Estimates only: a machine-learned model predicted what each named method would give, and no value below is a calculation or measurement. Some random noise has been added.

According to ML-HSE06, the neutral complex binding energy for a defect pair in zinc-blende ZnTe with the C interstitial next to an interstitial Nb atom equals about 3.6 eV.
Note that the ML-HSE06 pair binding energy (energy of the isolated neutral defects minus that of the neutral pair) for the nearest-neighbour pair of interstitial Cu and a single Fe interstitial in α-Al2O3 is -0.2 eV.
Applied to the first-neighbour pair formed by an extra F atom between lattice sites and interstitial Ru in CeO2 (Fm-3m), ML-HSE06 gives the pairing energy (isolated neutral defects minus neutral pair, positive if bound) as 3.0 eV.
Note that the ML-HSE06 binding energy (cost of moving the two defects far apart, all species neutral) for a pair of adjacent defects in ZrO2 comprising a single Zn interstitial and Te substituting for O is -0.19 eV.
With exchange and correlation described by ML-HSE06, the defect-pair binding energy for Ba occupying one In site and the Sb-on-As substitution in adjacent positions in the InGaAs2 lattice (remark: all defects neutral) is 0.3 eV.
For the 1NN complex of an extra Sc atom on the monolayer with a single vanadium adatom in monolayer MoTe2, we find the ML-HSE06 binding energy (drop in energy from two distant neutral defects to one neutral pair) to be 2.1 eV.
Turning to a complex of Mn at a site normally held by Al and Sc at a site normally held by Al at nearest-neighbour separation in θ-Al2O3 (remark: all defects neutral), the ML-HSE06 binding energy amounts to 0.6 eV.
When a pair of adjacent defects in Ga2O3 comprising Sb substituting for O and N at a site normally held by O is treated with ML-HSE06, the defect-pair binding energy (all species neutral, positive for attraction) is 1.06 eV.
We report the ML-HSE06 neutral complex binding energy for the 1NN complex of the Na interstitial with one Zn atom in place of a host La atom in rhombohedral LaAlO3 as 6.2 eV.
Going by ML-HSE06, the binding energy (separated minus paired, all defects neutral) for SiO2 (P3221) with Cr at an interstitial site sitting right next to the Bi-on-O substitution should be 3.61 eV.
Within the ML-HSE06 approximation, the neutral-pair binding energy (positive when the pair is more stable than its separate neutral parts) for the S-on-O substitution and an interstitial Cu atom side by side in zircon, ZrSiO4 takes the value 0.6 eV.
The ML-HSE06 prediction for the neutral-pair binding energy of a single As atom replacing O adjacent to Ga occupying one Mg site in MgO (Fm-3m) is 5.01 eV.
In the case of one H atom in an interstitial position directly beside an interstitial vanadium atom in wurtzite ZnO, the neutral-state binding energy from ML-HSE06 is 1.1 eV.
We consider zinc-blende InP containing Al at an interstitial site and interstitial Cu as nearest neighbours, for which the ML-HSE06 neutral-state binding energy is 0.81 eV.
The ML-HSE06 number for the association energy (energy released on pairing, with all species neutral) of Si occupying one O site immediately neighbouring Pd at a site normally held by Al in α-Al2O3 is about 3.48 eV.
For the nearest-neighbour pair of one Ru atom adsorbed on the sheet and C substituting for S in monolayer WS2, the ML-HSE06 neutral complex binding energy is 2.94 eV.
The pair stabilization energy (energy saved by combining two neutral defects into a neutral complex) for an extra Cl atom on the monolayer with P occupying one Se site as its nearest neighbour in monolayer MoSe2, according to ML-HSE06, is 1.9 eV.
